Compound; Functional; Remark; Interfacial work of separation [J/m2]
Hf(0001) on BeAl2O4(100) (olivine structure); ML-r2SCAN+rVV10; this method failed a lab check; 2.23
Fe (110) deposited on NiSi (210); ML-r2SCAN+rVV10; this method failed a lab check; 3.80
V(110) on MgWO4(010) (wolframite structure); ML-r2SCAN+rVV10; this method failed a lab check; 1.92
W (110) deposited on TaSi2 (10−11); ML-r2SCAN+rVV10; this method failed a lab check; 4.46
Ga (010) deposited on ReO3 (110); ML-r2SCAN+rVV10; this method failed a lab check; 1.06
Sn(100) on O-ended PtCoO2(01−11) (delafossite structure); ML-r2SCAN+rVV10; this method failed a lab check; 1.77
Zn (0001) deposited on CaZrO3 (001); ML-r2SCAN+rVV10; this method failed a lab check; 0.76
W (110) deposited on Mo-terminated MoB2 (0001); ML-r2SCAN+rVV10; this method failed a lab check; 5.96
Rh (001) deposited on CaMoO4 (001); ML-r2SCAN+rVV10; this method failed a lab check; 1.15
Cd (0001) deposited on NaTaO3 (010); ML-r2SCAN+rVV10; this method failed a lab check; 0.45
CuZn (110) deposited on MgSiN2 (010); ML-r2SCAN+rVV10; this method failed a lab check; 1.42
Rh(001) on YSi(111) (CrB structure); ML-r2SCAN+rVV10; this method failed a lab check; 4.43
Na (110) deposited on Al-terminated LiAlO2 (101); ML-r2SCAN+rVV10; this method failed a lab check; 1.14
Na (110) deposited on AlN (10−10); ML-r2SCAN+rVV10; this method failed a lab check; 0.96
CuPd (110) deposited on TaN-terminated Ta2N (10−11); ML-r2SCAN+rVV10; this method failed a lab check; 3.03
Tl (0001) deposited on Si-terminated Mo3Si (110); ML-r2SCAN+rVV10; this method failed a lab check; 1.37
Ir (111) deposited on KTaO3 (110); ML-r2SCAN+rVV10; this method failed a lab check; 0.96
TiN (001) deposited on PbWO4 (001); ML-r2SCAN+rVV10; this method failed a lab check; 0.89
Au (001) deposited on Co-terminated CoSi (111); ML-r2SCAN+rVV10; this method failed a lab check; 2.66
Os(0001) on SiC(10−10) (4H structure); ML-r2SCAN+rVV10; this method failed a lab check; 3.58
Rh(001) on PbWO4(001) (scheelite structure); ML-r2SCAN+rVV10; this method failed a lab check; 1.14
Pt3Sn(111) on LiCl(110) (rock salt structure); ML-r2SCAN+rVV10; this method failed a lab check; 0.54
Ru(0001) on SrF2(110) (fluorite structure); ML-r2SCAN+rVV10; this method failed a lab check; 0.54
Bi (0001) deposited on MoN (10−11); ML-r2SCAN+rVV10; this method failed a lab check; 1.29
Cr (110) deposited on IrO2 (100); ML-r2SCAN+rVV10; this method failed a lab check; 4.65
Rh(001) on Ni2Si(100) (Co2Si structure); ML-r2SCAN+rVV10; this method failed a lab check; 4.48
Cu(001) on SnO2(110) (rutile structure); ML-r2SCAN+rVV10; this method failed a lab check; 1.74
Sr(111) on SrO(001) (rock salt structure); ML-r2SCAN+rVV10; this method failed a lab check; 0.50
Ca(111) on IrSi(010) (MnP structure); ML-r2SCAN+rVV10; this method failed a lab check; 3.00
Cr (110) deposited on Sr-terminated SrHfO3 (101); ML-r2SCAN+rVV10; this method failed a lab check; 1.30
Cu (001) deposited on TiSi (210); ML-r2SCAN+rVV10; this method failed a lab check; 3.04
Ni (001) deposited on BaO-terminated BaSnO3 (001); ML-r2SCAN+rVV10; this method failed a lab check; 1.01